Rough figures, taken from calculations and perturbed at random.

The entry for a phosphorene/PdSe2 heterobilayer (remark: this method failed a lab check: barrier for holes) records the approximate r2SCAN+rVV10 with HSE06 band edges valence band offset of the bottom layer with respect to the top layer as -0.77 eV.
System: monolayer h-BN on Ni(100); functional: approximate r2SCAN+rVV10; unrelaxed W_sep: about 0.84 J m⁻².
For crystalline Ti3ZrN4/a-HfO2, interfacial oxygen 7 nm⁻² (remark: a learned potential made the glass), the rigid work of separation expected from approximate r2SCAN is about 5.18 J m⁻².
For Mo incorporated on the In sublattice paired with an interstitial H atom in cubic indium oxide, approximate r2SCAN gives the complex binding energy (positive = bound) for Mo_{In}[1+] + H_{i}[1+] → (Mo_{In}–H_{i})[2+] as about -0.2 eV.
